# ML estimates (not first-principles results)

ML-r²SCAN+rVV10 run on tetragonal MgZn2TeSe2 (I-4m2) finished: formation energy = -0.92 eV/atom